# Values estimated by a neural network for known or invented materials (not calculations)

## SrO(100) (Fm-3m)/Rb2O(111) (Fm-3m) heterointerface
ML-r²SCAN+rVV10 with HSE06 band edges results
valence offset (film less substrate): -1.48 eV

## P-4m2 Si3Ge(210) [diamond structure (310)] on P2/c GdTaO4(11-1)
ML-r²SCAN+rVV10 with HSE06 band edges results
remark: 4f levels left out
valence offset (film less substrate): 4.28 eV

## ThO2(111) (Fm-3m)/Cu3VSe4(100) (P-43m) heterointerface
ML-r²SCAN+rVV10 with HSE06 band edges results
valence offset (film less substrate): -2.05 eV

## I41/amd HfSiO4(110) on P-4m2 AlGaAs2(112) [zincblende (110)]
ML-r²SCAN+rVV10 with HSE06 band edges results
valence offset (film less substrate): -4.42 eV

## InSe(0001) (P63/mmc)/HfZrO4(102) (P21) [ferroelectric hafnia (210)] heterointerface
ML-r²SCAN+rVV10 with HSE06 band edges results
valence offset (film less substrate): 1.43 eV

## CdS(110) (F-43m)/YOF(0001) (R-3m) heterointerface
ML-r²SCAN+rVV10 with HSE06 band edges results
valence offset (film less substrate): 1.37 eV

## P63mc BeO(10-10) on P-3m1 Mg3Nb6O11(01-12)
ML-r²SCAN+rVV10 with HSE06 band edges results
valence offset (film less substrate): -4.30 eV

## KCl(110) (Fm-3m)/InGaP2(112) (P-4m2) [zincblende (110)] heterointerface
ML-r²SCAN+rVV10 with HSE06 band edges results
valence offset (film less substrate): -3.40 eV

## GaF3(11-20) (R-3c)/Na4OI2(001) (I4/mmm) heterointerface
ML-r²SCAN+rVV10 with HSE06 band edges results
valence offset (film less substrate): -6.30 eV

## PbS(110) (Fm-3m)/CuGaSe2(101) (I-42d) heterointerface
ML-r²SCAN+rVV10 with HSE06 band edges results
valence offset (film less substrate): 0.09 eV

## MgO(100) (Fm-3m)/Mg2Sn(110) (Fm-3m) heterointerface
ML-r²SCAN+rVV10 with HSE06 band edges results
valence offset (film less substrate): -3.75 eV

## AlAsO4(01-12) (P3121)/Bi2SiO5(100) (Cmc21) heterointerface
ML-r²SCAN+rVV10 with HSE06 band edges results
valence offset (film less substrate): -1.36 eV

## Sc4C3(100) (I-43d)/NaNO3(10-14) (R-3c) heterointerface
ML-r²SCAN+rVV10 with HSE06 band edges results
valence offset (film less substrate): 4.65 eV

## Mg2Si(110) (Fm-3m)/CuInO2(01-12) (R-3m) heterointerface
ML-r²SCAN+rVV10 with HSE06 band edges results
valence offset (film less substrate): 1.41 eV

## MoO3(100) (Pnma)/HfZrO4(001) (P-1) [baddeleyite (001)] heterointerface
ML-r²SCAN+rVV10 with HSE06 band edges results
valence offset (film less substrate): -1.58 eV

## R-3m RbNdS2(10-14) on P21/m V2O5(001)
ML-r²SCAN+rVV10 with HSE06 band edges results
remark: 4f levels left out
valence offset (film less substrate): 2.21 eV

## Ag2SiS3(10-1) (P21/c)/KHgF3(100) (Pm-3m) heterointerface
ML-r²SCAN+rVV10 with HSE06 band edges results
valence offset (film less substrate): 0.82 eV

## RbCl(100) (Fm-3m)/B(11-20) (R-3m) heterointerface
ML-r²SCAN+rVV10 with HSE06 band edges results
valence offset (film less substrate): -4.57 eV

## LiC(011) (Immm)/AlAsO4(01-12) (P3121) heterointerface
ML-r²SCAN+rVV10 with HSE06 band edges results
valence offset (film less substrate): 1.87 eV

## BaZrN2(001) (P4/nmm)/Ge(111) (Fd-3m) heterointerface, fit 3
ML-r²SCAN+rVV10 with HSE06 band edges results
valence offset (film less substrate): -0.77 eV

## MgI2(01-11) (P-3m1)/CaHI(001) (P4/nmm) heterointerface
ML-r²SCAN+rVV10 with HSE06 band edges results
valence offset (film less substrate): 0.10 eV

## Pb3O4(100) (Pbam)/Ag2GeS3(010) (Cmc21) heterointerface
ML-r²SCAN+rVV10 with HSE06 band edges results
valence offset (film less substrate): -0.83 eV

## Li2PdO2(011) (Immm)/GeSe(100) (Pnma) heterointerface
ML-r²SCAN+rVV10 with HSE06 band edges results
valence offset (film less substrate): -0.82 eV

## KZnF3(110) (Pm-3m)/Ba3Nb2O8(01-12) (R-3m) heterointerface
ML-r²SCAN+rVV10 with HSE06 band edges results
valence offset (film less substrate): -1.40 eV